| Formula | Theory | Remark | Interfacial work of separation [J/m²] |
|---|---|---|---|
| stack of two Cr$_2$TlS$_4$ monolayers | ML-r2SCAN+rVV10 | this method failed a lab check | 0.395 |
| stack of two VBr$_2$ monolayers | ML-r2SCAN+rVV10 | this method failed a lab check | 0.205 |
| stack of two SrBr$_2$ monolayers | ML-r2SCAN+rVV10 | this method failed a lab check | 0.219 |
| stack of two ZrCl$_2$ monolayers | ML-r2SCAN+rVV10 | this method failed a lab check | 0.251 |
| stack of two CdF$_4$ monolayers | ML-r2SCAN+rVV10 | this method failed a lab check | 0.360 |
| stack of two YGaBr monolayers | ML-r2SCAN+rVV10 | this method failed a lab check | 0.238 |
| stack of two Sr$_2$CdO$_2$I$_2$ monolayers | ML-r2SCAN+rVV10 | this method failed a lab check | 0.272 |
| stack of two BiCl$_3$ monolayers | ML-r2SCAN+rVV10 | this method failed a lab check | 0.192 |
| stack of two Sb$_2$PS$_2$ monolayers | ML-r2SCAN+rVV10 | this method failed a lab check | 0.344 |
| bilayer InS | ML-r2SCAN+rVV10 | this method failed a lab check | 0.244 |
| bilayer NaOH | ML-r2SCAN+rVV10 | this method failed a lab check | 0.379 |
| bilayer CaHBr | ML-r2SCAN+rVV10 | this method failed a lab check | 0.278 |
| stack of two CoSe monolayers | ML-r2SCAN+rVV10 | this method failed a lab check | 0.380 |
| bilayer Y2Se2S | ML-r2SCAN+rVV10 | this method failed a lab check | 0.279 |
| bilayer Nb3WSe8 | ML-r2SCAN+rVV10 | this method failed a lab check | 0.371 |
| stack of two Ti$_2$AsTe$_2$ monolayers | ML-r2SCAN+rVV10 | this method failed a lab check | 0.371 |
| stack of two BiS$_2$I$_2$ monolayers | ML-r2SCAN+rVV10 | this method failed a lab check | 0.215 |
| stack of two ZrI$_2$ monolayers | ML-r2SCAN+rVV10 | this method failed a lab check | 0.250 |
| bilayer NbMgSe5 | ML-r2SCAN+rVV10 | this method failed a lab check | 0.335 |
| bilayer BiS | ML-r2SCAN+rVV10 | this method failed a lab check | 0.358 |
| stack of two LiAlP$_2$Te$_6$ monolayers | ML-r2SCAN+rVV10 | this method failed a lab check | 0.265 |
| stack of two Pt$_2$SbSe$_2$ monolayers | ML-r2SCAN+rVV10 | this method failed a lab check | 0.568 |
| bilayer iodine | ML-r2SCAN+rVV10 | this method failed a lab check | 0.235 |
| stack of two CoS monolayers | ML-r2SCAN+rVV10 | this method failed a lab check | 0.412 |
| stack of two Sr$_2$FeO$_3$Cl monolayers | ML-r2SCAN+rVV10 | this method failed a lab check | 0.349 |
| stack of two Mg$_2$Al$_2$S$_5$ monolayers | ML-r2SCAN+rVV10 | this method failed a lab check | 0.246 |
| stack of two SbBiO$_3$ monolayers | ML-r2SCAN+rVV10 | this method failed a lab check | 0.403 |
| bilayer ZnGa2S4 | ML-r2SCAN+rVV10 | this method failed a lab check | 0.383 |
| stack of two CaHCl monolayers | ML-r2SCAN+rVV10 | this method failed a lab check | 0.363 |
| bilayer MgAsSe3 | ML-r2SCAN+rVV10 | this method failed a lab check | 0.242 |
| stack of two VIrS$_4$ monolayers | ML-r2SCAN+rVV10 | this method failed a lab check | 0.364 |
| stack of two CuTe$_2$I monolayers | ML-r2SCAN+rVV10 | this method failed a lab check | 0.301 |